ML estimates for materials that may not exist

Zn3Mn2In3 (P-62m) by ML-DFT (r2SCAN) => ratio of absorption cross-section to particle volume for a small sphere suspended in water at wavelengths of 400 to 700 nm 10.8 μm²/μm³